Rough figures, taken from calculations and perturbed at random.

The migration barrier for 3D percolation that approximate DFT-HSE06 assigns to Cr migration by the interstitial mechanism in Ge (Fd-3m, diamond-cubic, charge +1, unpaired electrons: 5) is 0.4 eV.
Based on approximate DFT-HSE06, the barrier to migration along the (0 0 1) plane for S migration by the vacancy mechanism in BeO (P63mc, wurtzite, on O's site, paired with a vacancy of O, charge +2) is estimated at about 2.0 eV.
Approximate DFT-r2SCAN ΔEm ([1 0 0] direction) for Be migration by the interstitial mechanism in HfZrO4 (Pc, ordered ferroelectric, charge +2): 1.1 eV.
This section concerns interstitial vanadium diffusion in hexagonal BN (charge state +2, unpaired electrons: 3), whose barrier to migration along the (0 0 1) plane in approximate DFT-HSE06 is 1.69 eV.
The approximate DFT-r2SCAN data give the ΔEm ([0 0 1] direction) for O-vacancy-assisted migration of O-site F in rutile GeO2 (charge state +3) (remark: The guest and the vacancy have formal charges of one sign, so they may repel, and be kept together only by the definition) as about 1.5 eV.
What does approximate DFT-r2SCAN give for the migration barrier for 3D percolation of B-vacancy-assisted migration of B-site Zr in zinc-blende BN (charge state -2)? about 5.2 eV.
